Machine-learning estimates, not calculations

compound & functional & remark & work of interfacial separation [J/m2] \\
\hline
Fm-3m Rh(100) on top of P4/nmm AgLaOS(001) & ML-estimated r2SCAN+rVV10 & this method failed a lab check: work of separation & 2 \\
P6/mmm BaAg5(0001) on top of I-42d MgGeP2(100) & ML-estimated r2SCAN+rVV10 & this method failed a lab check: work of separation & 1.6 \\
P63/mmc Tc(10-11) on I4/m Nb4N5(100) & ML-estimated r2SCAN+rVV10 & - & 3.3 \\
Pm-3m VIr3(110) on top of Fm-3m Pd(100) & ML-estimated r2SCAN+rVV10 & - & 5 \\